A fitted model's guesses for possibly hypothetical materials (not simulated directly).

compound & symmetry & case & theory & remark & transition level above valence band (0/-1) [eV] \\
\hline
palladium sulfide (PdS2) & P-3m1 & S vacancy & ML-r2SCAN+rVV10 with HSE06 band edges & further charges may be stable & 0.36 \\
MgGa2GeN4 & I-42m & C substituting for N & ML-r2SCAN with HSE06 band edges & further charges may be stable & 1.80 \\
BaYCuTe3 & Cmcm & Cu vacancy & ML-HSE06 & further charges may be stable & 0.00 \\
SrZr2O2N2 & R3c & N vacancy & ML-DD-RSH-CAM & further charges may be stable & 3.55 \\
Zn4SeS3 & Pmn21 & N on Se's site & ML-r2SCAN+rVV10 with HSE06 band edges & further charges may be stable & 0.20 \\
Mg4Se3S & Pmn21 & Be on Mg's site & ML-HSE06 & further charges may be stable & 4.11 \\
Zr3SiO8 & I-42m & Co substituting for Zr & ML-r2SCAN with HSE06 band edges & further charges may be stable & 1.36 \\
Ag2SnSiS4 & Pmn21 & Ag vacancy & ML-r2SCAN with HSE06 band edges & further charges may be stable & 0.07 \\
C16H6O8Ba2 & C2/m & N substituting for O & ML-r2SCAN+rVV10 with HSE06 band edges & further charges may be stable & 2.34 \\
strontium telluride (SrTe) & Fm-3m & Li substituting for Sr & ML-r2SCAN+rVV10 with HSE06 band edges & further charges may be stable & 0.25 \\
Na3Ga2(PO4)2F3 & Cmcm & F on the Na site & ML-HSE06 & further charges may be stable & 2.55 \\
Ag2ZnGeS4 & I-4 & Y substituting for Ge & ML-r2SCAN with HSE06 band edges & further charges may be stable & 0.35 \\